Rough figures, taken from calculations and perturbed at random

compound	symmetry	case	theory	remark	result
4H-SiC	-	Al on Si moving with a neighbouring V_Si [-2], unpaired electrons: 3	approximate r2SCAN	The lowest form has the vacancy as far from the guest as the definition allows, so they may repel, and be kept together only by the definition; If the spin changes on the way, to 1 unpaired electrons, the barrier in r2SCAN could be as low as 3.64 eV	migration barrier (within the (0 0 1) plane) 3.4 eV
bromellite (BeO)	-	substitutional B on the Be site with an extra H atom between lattice sites as its nearest neighbour	approximate HSE06	-	binding energy (positive if they attract) (B_Be(-1) + H_i(-1) → B_Be–H_i(-2)) 0.89 eV
θ-Al2O3	C2/m	N_O substitutional defect in the first coordination shell of the N-on-O substitution	approximate HSE06	-	transition level below conduction band (0/-2) 2.56 eV
monoclinic ZrO2	-	interstitial O and H at an interstitial site on neighbouring sites	approximate HSE06	-	energy lowering upon pairing, H_i(+1) + O_i(+1) → H_i–O_i(+2) -0.31 eV
beta-Ga2O3	-	complex of iron substituting for gallium and germanium replacing a gallium atom	approximate HSE06	-	binding energy (positive if they attract) (Fermi level at the host's own trapped hole's level) -0.08 eV
HfO2	P21/c	indium migration by the vacancy mechanism, monoclinic, on Hf's site, paired with a vacancy of Hf, charge -5	approximate HSE06	The guest and the vacancy have formal charges of one sign, so they may repel, and be kept together only by the definition	activation energy for migration (along [0 0 1]) 2.84 eV
zinc-blende CdTe	-	complex of a vacancy left by a missing Cd atom and F at a site normally held by Te at nearest-neighbour separation	approximate HSE06	-	complex binding energy for total charge +1 0.8 eV
wurtzite GaN	-	C on N's site next to Li on Ga's site	approximate HSE06	C_N–Li_Ga(+3) can rearrange into a lower defect; C_N–Li_Ga can rearrange into a lower defect; the host may rearrange around C_N(+3)	association energy for C_N(+3) + Li_Ga(0) → C_N–Li_Ga(+3) 5.99 eV
wurtzite AlN	-	Be on Al's site next to Be on Al's site	approximate HSE06	-	binding energy for Be_Al(-1) + Be_Al(0) → Be_Al–Be_Al(-1) 0.29 eV
zinc-blende GaP	F-43m	Ga vacancy with the N-on-P substitution as its nearest neighbour	approximate HSE06	N_P–v_Ga can rearrange into a lower defect	energy of the -2/-3 transition above the valence band top 0.74 eV
HfZrO4	Pc	Ti on Hf's site, an ordered alloy	approximate HSE06	the host may rearrange around Ti_Hf(+2)	thermodynamic charge transition level (+2/+1) from the valence band 0.36 eV
2H-WS2	-	complex of the Mo_W substitutional defect and one H atom in an interstitial position at nearest-neighbour separation	approximate HSE06	-	binding energy evaluated at the valence band's top -0.16 eV
diamond cubic Si	-	extra, interstitial F atom beside Ge at a Si site	approximate HSE06	-	+1/-1 level, VBM-referenced 0.95 eV
c-BN	-	Be_B substitution next to substitutional carbon on the boron sublattice	approximate HSE06	-	charge-conserving binding energy for Be_B(-1) + C_B(-1) → Be_B–C_B(-2) -0.35 eV
c-In2O3	-	Ca substituting for In	approximate HSE06	-	transition level above valence band (0/-1) 0.77 eV
zinc-blende ZnSe	-	nearest-neighbor pair of a vacancy on the Zn site and a Cl atom occupying a Se site	approximate HSE06	-	binding energy (positive if they attract) (Cl_Se(+1) + v_Zn(-2) → Cl_Se–v_Zn(-1)) 2 eV